{"compound": "MnSi contact to F-terminated diamond(110)", "method": "ML-r2SCAN meta-GGA", "interface energy [J/m²]": -2.2}
{"compound": "YSb contact to Cd2SeTe(110)", "method": "ML-r2SCAN meta-GGA", "interface energy [J/m²]": -0.5}
{"compound": "Rh contact to BP(001)", "method": "ML-r2SCAN meta-GGA", "interface energy [J/m²]": 0.3}
{"compound": "HfPd3 contact to AlSb(001)", "method": "ML-r2SCAN meta-GGA", "interface energy [J/m²]": 0.7}